Rough figures, taken from calculations and perturbed at random

## C (Fd-3m), nearest-neighbor pair of magnesium on the carbon site and arsenic on the carbon site
approximate HSE06 results
binding energy of the complex formed via As_C(+1) + Mg_C(-2) → As_C–Mg_C(-1): 1.98 eV